{"formula": "MgZnB24C4", "sg": "Imm2", "xc": "ML-r2SCAN, quasi-harmonic to first order", "mean linear thermal expansion at 300 K by r2SCAN [10⁻⁶/K]": 4}
{"formula": "PrPBi", "sg": "Cmcm", "xc": "ML-r2SCAN+rVV10, quasi-harmonic to first order", "mean linear thermal expansion at 300 K by r2SCAN [10⁻⁶/K]": 13}
{"formula": "TiSnP2Ru2", "sg": "Cmc2_1", "xc": "ML-r2SCAN, quasi-harmonic to first order", "mean linear thermal expansion at 300 K by r2SCAN [10⁻⁶/K]": 8}
{"formula": "Nb6GeB4", "sg": "P-42m", "xc": "ML-r²SCAN", "mean linear thermal expansion at 300 K [ppm/K]": 6}